Q: What does ML-HSE give for N on O's site in Ca2ZnPdO5 [Cmc21] (remark: further charges may be stable)?
A: The (0/−) acceptor level above the valence band is 1.67 eV.

Task: estimate the ML-HSE result for Be on Se's site in FeSe2 [Pnnm] (remark: further charges may be stable).
Answer: (0/−) acceptor level above the valence band 0.74 eV

Q: What does ML-r2SCAN with HSE06 band edges give for N substituting for Te (N_Te) in cubic SnTe3O8 [Ia-3, No. 206] (remark: further charges may be stable)?
A: The (0/−) acceptor level above the valence band is 1.79 eV.

Task: estimate the ML-r2SCAN with HSE06 band edges result for a Sc-on-H antisite (Sc_H) in tetragonal ScO(OH) [I4/m, No. 87] (remark: further charges may be stable).
Answer: (0/−) acceptor level above the valence band 5.10 eV

Q: What does ML-HSE give for a Nb interstitial (Nb_i) in monoclinic Mg12Nb5In3O28 [C2/c, No. 15] (remark: further charges may be stable)?
A: The (0/−) acceptor level above the valence band is 2.18 eV.

Task: estimate the ML-r2SCAN with HSE06 band edges result for an O interstitial (O_i) in orthorhombic Ta2O5 [P212121, No. 19] (remark: further charges may be stable).
Answer: (0/−) acceptor level above the valence band 2.37 eV

Q: What does ML-r2SCAN with HSE06 band edges give for a Lu interstitial (Lu_i) in orthorhombic LuGaO3 [Pnma, No. 62] (remark: further charges may be stable)?
A: The (0/−) acceptor level above the valence band is 5.39 eV.

Task: estimate the ML-HSE result for Li substituting for Zn (Li_Zn) in orthorhombic CdZn4Se4S [Imm2, No. 44] (remark: further charges may be stable).
Answer: (0/−) acceptor level above the valence band 0.05 eV

Task: estimate the ML-r2SCAN with HSE06 band edges result for Mg substituting for Al (Mg_Al) in orthorhombic GaAl4P5 [Imm2, No. 44] (remark: further charges may be stable).
Answer: (0/−) acceptor level above the valence band 0.13 eV

Task: estimate the ML-r2SCAN+rVV10 with HSE06 band edges result for Mn on Ga's site in AgCd2GaS4 [I-42m] (remark: further charges may be stable).
Answer: (0/−) acceptor level above the valence band 0.96 eV

Task: estimate the ML-DD-RSH-CAM result for a vacant As site (Va_As) in rhombohedral BaSr8As6 [R-3, No. 148] (remark: further charges may be stable).
Answer: (0/−) acceptor level above the valence band 2.07 eV

Q: What does ML-r2SCAN with HSE06 band edges give for a vacant Ti site (Va_Ti) in triclinic Na2CrTi2Se6 [P-1, No. 2] (remark: further charges may be stable)?
A: The (0/−) acceptor level above the valence band is 0.41 eV.

Task: estimate the ML-HSE result for Ge substituting for P (Ge_P) in orthorhombic Ba2In5P5 [Pnma, No. 62] (remark: further charges may be stable).
Answer: (0/−) acceptor level above the valence band 0.03 eV

Task: estimate the ML-r2SCAN with HSE06 band edges result for Ni substituting for Si (Ni_Si) in orthorhombic Ba2Si5N8 [Pmn21, No. 31] (remark: further charges may be stable).
Answer: (0/−) acceptor level above the valence band 1.18 eV

Q: What does ML-r2SCAN with HSE06 band edges give for Al at a substitutional site (Al_Si) in cubic Si [Fd-3m, No. 227] (remark: further charges may be stable)?
A: The (0/−) acceptor level above the valence band is 0.05 eV.

Q: What does ML-HSE give for a vacant Se site (Va_Se) in tetragonal GaAsSe4 [I-4, No. 82] (remark: further charges may be stable)?
A: The (0/−) acceptor level above the valence band is 1.41 eV.